Estimates for ideal, clean interfaces

compound & method & remark & result \\
\hline
rhombohedral PtTe (0001)/cubic LaSb (100) & surrogate r²SCAN+rVV10 & - & work of separation per unit area 0.73 J/m2 \\
hexagonal NbN (10-10)/cubic PbS (110) & surrogate r²SCAN+rVV10 & this method failed a lab check: work of separation & work of separation per unit area 0.71 J/m2 \\
P6222 NbGe2(10-10) on Fm-3m Pb(100) & surrogate r²SCAN+rVV10 & - & work of separation per unit area 1.49 J/m2 \\
hexagonal Ta2GaC (0001)/hexagonal YB2 (10-11) & surrogate r²SCAN+rVV10 & - & work of separation per unit area 3.47 J/m2 \\
Ir(001) on NiSi2(111) (fluorite structure) & surrogate r²SCAN+rVV10 & this method has passed no lab check, and failed one on pairs that react & interface separation energy 4.66 J/m2 \\
Na (110) on a Mo2B (101) (CuAl2 type) substrate & surrogate r²SCAN+rVV10 & this method has passed no lab check, and failed one on pairs that react & interface separation energy 1.46 J/m2 \\
Fd-3m Ge(100) on Pbam Ca2SnO4(010) & surrogate r²SCAN+rVV10 & - & work of separation per unit area 1.34 J/m2 \\
cubic SrTl (110)/rhombohedral PtTe (0001) & surrogate r²SCAN+rVV10 & - & work of separation per unit area 1.17 J/m2 \\
Al (111) on a TiSi (001) (FeB type) substrate & surrogate r²SCAN+rVV10 & this method has passed no lab check, and failed one on pairs that react & interface separation energy 2.3 J/m2 \\
trigonal Ni2In3 (10-10)/orthorhombic YGe (001) & surrogate r²SCAN+rVV10 & - & work of separation per unit area 2.18 J/m2 \\
face-centered cubic Ag (110)/cubic PrB6 (111) & surrogate r²SCAN+rVV10 & - & work of separation per unit area 1.37 J/m2 \\
Ru(0001) on KBr(001) (rock salt structure) & surrogate r²SCAN+rVV10 & this method failed a lab check: a work of adhesion's change between two substrates & interface separation energy 0.59 J/m2 \\
Fm-3m Pd(111) on P6/mmm YCu5(0001) & surrogate r²SCAN+rVV10 & - & work of separation per unit area 4.41 J/m2 \\
hexagonal MnSb (10-10)/rhombohedral NaErS2 (10-14) & surrogate r²SCAN+rVV10 & this method failed a lab check: work of separation & work of separation per unit area 0.45 J/m2 \\
Pb (001) on a Ta2C (0001) (anti-CdI2 type) substrate & surrogate r²SCAN+rVV10 & this method has passed no lab check, and failed one on pairs that react & interface separation energy 2.56 J/m2 \\
cubic YZn (111)/trigonal MgI2 (0001) & surrogate r²SCAN+rVV10 & this method failed a lab check: work of separation & work of separation per unit area 0.45 J/m2 \\
orthorhombic Sb2Se3 (100)/orthorhombic LaInO3 (100) & surrogate r²SCAN+rVV10 & - & work of separation per unit area 0.62 J/m2 \\
NaCl-type HgPo (110)/tetragonal Ta2B (101) & surrogate r²SCAN+rVV10 & - & work of separation per unit area 2.69 J/m2 \\
monoclinic TaSe3 (10-1)/trigonal Ge2As2Te5 (0001) & surrogate r²SCAN+rVV10 & this method failed a lab check: work of separation & work of separation per unit area 0.24 J/m2 \\
tetragonal TiH2 (101)/hexagonal TiB2 (10-12) & surrogate r²SCAN+rVV10 & - & work of separation per unit area 3.36 J/m2 \\
B2 NdZn (110)/cubic ZnS (110) & surrogate r²SCAN+rVV10 & this method failed a lab check: work of separation & work of separation per unit area 1.89 J/m2 \\
Pm-3m TmAu(111) on Fm-3m Cs2TeBr6(111) & surrogate r²SCAN+rVV10 & this method failed a lab check: work of separation & work of separation per unit area 1.61 J/m2 \\
I4/mcm Nb5Si3(100) on Pm-3n Mo3Ga(100) & surrogate r²SCAN+rVV10 & - & work of separation per unit area 4.64 J/m2 \\
hexagonal Zr3Al3C5 (0001)/tetragonal ZnSnAs2 (101) & surrogate r²SCAN+rVV10 & this method failed a lab check: work of separation & work of separation per unit area 1.58 J/m2 \\
hexagonal CaAgP (0001)/cubic Rb2TeCl6 (111) & surrogate r²SCAN+rVV10 & - & work of separation per unit area 0.84 J/m2 \\
TaN (11-20) [P-62m]/body-centered cubic Li (110) & surrogate r²SCAN+rVV10 & - & work of separation per unit area 2.7 J/m2 \\
rhombohedral RbHoSe2 (10-11)/trigonal CaMg2As2 (10-11) & surrogate r²SCAN+rVV10 & - & work of separation per unit area 0.58 J/m2 \\
P3121 BaZnO2(10-10) on P212121 BaGeO3(001) & surrogate r²SCAN+rVV10 & - & work of separation per unit area 1.13 J/m2 \\
rhombohedral NiS (11-20)/cubic KCl (100) & surrogate r²SCAN+rVV10 & this method failed a lab check: work of separation & work of separation per unit area 0.28 J/m2 \\
hexagonal Tm (10-11)/cubic LuMg (110) & surrogate r²SCAN+rVV10 & - & work of separation per unit area 2.11 J/m2 \\
cubic Laves phase YPt2 (111)/face-centered cubic Au (111) & surrogate r²SCAN+rVV10 & - & work of separation per unit area 3.08 J/m2 \\
orthorhombic NbB (010)/orthorhombic Mo2C (111) & surrogate r²SCAN+rVV10 & - & work of separation per unit area 4.85 J/m2 \\